# Approximate values from a learned model for materials that may not exist

Bi<sub>3</sub>Se<sub>4</sub>(0001) contact on RbLuSe<sub>2</sub>(10-11) by ML-r2SCAN+rVV10 with HSE06 band edges (remark: this method failed a lab check) -> φ<sub>Bp</sub> 0.72 eV
LaCu<sub>2</sub>In<sub>2</sub> [I4/mmm] by ML-r²SCAN -> ε<sub>2</sub> at 0.75 eV excluding the intraband (Drude) term 30.3
Cd<sub>2</sub>ZrF<sub>8</sub> [I-42m], fluorine monovacancy (V<sub>F</sub>), optimal growth conditions for forming the defect by ML-r2SCAN with HSE06 band edges (remark: further charges may be stable) -> formation energy at the VBM for charge state +1 -4.12 eV
La<sub>2</sub>YSi [P4/mmm] by ML-r²SCAN -> reflectance at a wavelength of 633 nm 58.8 %